C₂H₄N₂O₄(101) surface (P-1, No. 2) by ML-r²SCAN → VBM depth below vacuum 7.02 eV
Na₈La₃Y₃Sc₂O₁₆ (P1, No. 1), vacancy-mediated O self-diffusion, ion charge: -2, path: the easiest by ML-r2SCAN on a learned potential's paths → migration barrier 0.90 eV
tetragonal AlInAs₂(100) [zincblende (110)] covered by B2 HoHg(100), lattice match 2 by ML-r2SCAN+rVV10 (remark: this method failed a lab check) → work of separation 2.34 J m⁻²
Sr₀.₅Pb₀.₅Ti₀.₇₅Ge₀.₂₅O₃/La₀.₅Bi₀.₅Lu₀.₅Y₀.₅O₃ heterostructure, coherently strained to (001)-oriented SrTiO₃ by an ML model of a dielectric-dependent hybrid with spin–orbit coupling (remark: this method failed a lab check) → electron barrier from Sr₀.₅Pb₀.₅Ti₀.₇₅Ge₀.₂₅O₃ into La₀.₅Bi₀.₅Lu₀.₅Y₀.₅O₃ 1.29 eV
Sr₃PbS (Cmcm, No. 63) by ML-r²SCAN → formation energy per atom -1.31 eV per atom
CaErTcIr (Fm-3m), (111) surface by ML-r²SCAN → work function 2.66 eV
Mo6Ga (Iba2) by ML-r²SCAN → formation energy per atom -0.02 eV per atom
BaSr7Cu8Ge8 (Ama2) by ML-r²SCAN → resistivity ρ at 300 K 65 μΩ cm
Ca₆AlGa₇Bi₃P₉ (P4₁, No. 76), Mg on the Ga site by ML-r2SCAN+rVV10 with HSE06 band edges (remark: further charges may be stable) → (0/-) thermodynamic transition level above the valence band edge 0.03 eV
bilayer ZnGa₂S₄ by ML-r2SCAN+rVV10 (remark: this method failed a lab check) → work of separation 0.383 J m⁻²
ordered Na₀.₅Li₀.₅AsS₂ (P1, No. 1) by ML-evGW0 → estimated electronic band gap 2.57 eV
a-Te₀.₆₅Pb₀.₃₅O₁.₆₅ by ML-r2SCAN with HSE06's shift (remark: a learned potential made the glass; this method failed a lab check) → estimated optical gap E_opt from Tauc extrapolation 3.53 eV
Li₄UO₅ (I4/m, No. 87), N on the O site by ML-r2SCAN with HSE06 band edges (remark: further charges may be stable) → (+/0) thermodynamic transition level above the valence band edge 1.00 eV
hexagonal Ti₂AlC(0001) contact to orthorhombic As₂SO₆(001) by ML-r2SCAN+rVV10 with HSE06 band edges (remark: this method failed a lab check) → n-type SBH 3.00 eV
tetragonal MnGa(001) covered by hexagonal close-packed Lu(0001) by ML-r2SCAN+rVV10 (remark: this method failed a lab check) → work of separation 3.69 J m⁻²
Nb₄N₅/InGaP₂(110) interface by ML-r²SCAN → specific interface energy γ_i 1.63 J m⁻²